Estimates only: a machine-learned model predicted what each named method would give, and no value below is a calculation or measurement. Some random noise has been added.

In the ML-estimated HSE06 description of a complex of a single Si atom replacing Te and the O_i defect at nearest-neighbour separation in zinc-blende ZnTe (remark: all defects neutral), the defect-pair binding energy is 2.79 eV.
ML-estimated HSE06 predicts the binding energy for one S atom in an interstitial position next to an extra Ti atom between lattice sites in InP (F-43m) (remark: all defects neutral) to be about 1.60 eV.
Applied to La2O3 (P-3m1) with the Zn_i defect sitting right next to an extra B atom between lattice sites, ML-estimated HSE06 gives the defect-pair binding energy (all species neutral, positive for attraction) as 2.0 eV.
In this work, the neutral binding energy (referenced to the two isolated neutral defects, positive if pairing is favoured) for a pair of adjacent defects in Sc2O3 comprising one Na atom in an interstitial position and one Si atom in place of a host O atom at the ML-estimated HSE06 level is 2.8 eV.
The neutral binding energy (referenced to the two isolated neutral defects, positive if pairing is favoured) that ML-estimated HSE06 assigns to C substituting for Si directly beside substitutional C on the O site in SiO2 is 2.12 eV.
